Learned estimates of DFT results for possibly hypothetical materials (not first-principles results):

ML-r2SCAN+rVV10 run on amorphous Ge39Ni37W24 oxide (remark: a learned potential made the glass) finished: dens. = 5.1 g/cm³
ML-r2SCAN+rVV10 run on SiO₂–P₂O₅ glass (98 mol% SiO₂, 2 mol% P₂O₅) (remark: a learned potential made the glass) finished: dens. = 2.2 g/cm³
ML-r2SCAN+rVV10 run on SnO₂-In₂O₃-ZnO glass (molar ratio 78.4:13.6:8) (remark: a learned potential made the glass) finished: dens. = 6.6 g/cm³
ML-r2SCAN+rVV10 run on SiO₂–Ta₂O₅ glass (71.8 mol% SiO₂, 28.2 mol% Ta₂O₅) (remark: a learned potential made the glass) finished: dens. = 4.6 g/cm³
ML-r2SCAN+rVV10 run on Bi₂O₃–WO₃–Nb₂O₅ glass (52.9 mol% Bi₂O₃, 34.7 mol% WO₃, 12.4 mol% Nb₂O₅) (remark: a learned potential made the glass) finished: dens. = 7.4 g/cm³
ML-r2SCAN+rVV10 run on Ge₆₅Si₁₂Te₂₃ glass (at.%) (remark: a learned potential made the glass) finished: dens. = 5.1 g/cm³
ML-r2SCAN+rVV10 run on Y₄₈Ge₄₁As₁₁ glass (at.%) (remark: a learned potential made the glass) finished: dens. = 5.4 g/cm³
ML-r2SCAN+rVV10 run on Ti₄₈Al₁₈Te₂₂Se₁₂ glass (at.%) (remark: a learned potential made the glass) finished: dens. = 4.8 g/cm³
ML-r²SCAN run on Ni₁₃Si₈₇ glass (at.%) (remark: a learned potential made the glass) finished: dens. = 3.9 g/cm³
ML-r²SCAN run on glassy Mo₆₀Ni₇Si₃₃ (at.%) (remark: a learned potential made the glass) finished: dens. = 8.2 g/cm³
ML-r2SCAN+rVV10 run on In₂O₃–MgO–WO₃ glass (57.5 mol% In₂O₃, 28.3 mol% MgO, 14.2 mol% WO₃) (remark: a learned potential made the glass) finished: dens. = 6.5 g/cm³
ML-r2SCAN+rVV10 run on ZnO-Ga₂O₃-In₂O₃ glass (molar ratio 79.5:17.5:3) (remark: a learned potential made the glass) finished: dens. = 5.5 g/cm³
ML-r2SCAN+rVV10 run on Al₂O₃–La₂O₃–Ta₂O₅ glass (46 mol% Al₂O₃, 42 mol% La₂O₃, 12 mol% Ta₂O₅) (remark: a learned potential made the glass) finished: dens. = 5.4 g/cm³
ML-r²SCAN run on amorphous Fe75Si13B12 (remark: a learned potential made the glass) finished: dens. = 7.0 g/cm³
ML-r2SCAN+rVV10 run on HfO₂–La₂O₃–SrO glass (73.6 mol% HfO₂, 9.9 mol% La₂O₃, 16.5 mol% SrO) (remark: a learned potential made the glass) finished: dens. = 8.0 g/cm³
ML-r2SCAN+rVV10 run on Sn₂Te₆Se₉₂ glass (at.%) (remark: a learned potential made the glass) finished: dens. = 4.3 g/cm³